Every entry in this file is a machine-learned estimate of what the listed functional would return, not a calculated or measured result. Some random noise has been added.

For the pair binding energy (energy cost of separating the pair) for neutral defects for the Y_Al–Znᵢ complex in θ-Al₂O₃ (C2/m), the surrogate hybrid DFT (HSE06) value is 0.1 eV.
Within the surrogate hybrid DFT (HSE06) approximation, the pairing energy (energy cost of separating the pair) for neutral pair from neutral constituents for Cu on Si's site next to interstitial O in diamond cubic Si (Fd-3m) takes the value 0.47 eV.
In this work, the bulk-to-interface segregation energy for the YSb/Si(001) heterointerface hosting an interstitial iron atom (remark: an idealized interface) at the surrogate DFT (r2SCAN) level is -1.7 eV.
The surrogate DFT (r2SCAN) functional places the interface segregation energy (lowest-energy interface site minus semiconductor bulk site) for substitutional sulfur on the Si site at the interface of Si(110) with an overlayer of YIn$_{3}$ (relaxed from COD 1539399) (remark: an idealized interface) at -2.74 eV.
Surrogate DFT (r2SCAN) puts the relaxed separation work for Al$_{3}$Sc(111)/IrO$_{2}$(110) with phosphorus at an areal density of 13.3 nm^-2 between film and substrate (remark: not checked against measurements) at 1.49 J/m2.
For an As–Pd defect pair (As_{F}–Pdᵢ) in CaF₂ (Fm3̄m), the pairing energy (neutral defects, positive = bound) expected from surrogate hybrid DFT (HSE06) is 5.91 eV.
Turning to the TiN(001)-on-α-cristobalite-type SiO$_{2}$(001) interface carrying oxygen at an areal density of 6.3 nm^-2 (remark: not checked against measurements), the surrogate DFT (r2SCAN) work of separation (relaxed, with the impurity staying on whichever surface gives the lower energy) amounts to 1.6 J/m2.
Density functional theory with surrogate hybrid DFT (HSE06) puts the neutral complex binding energy for a vacancy left by a missing Mo atom paired with an extra sodium atom on the monolayer at nearest-neighbour distance in ML MoSe$_{2}$ at 2.1 eV.
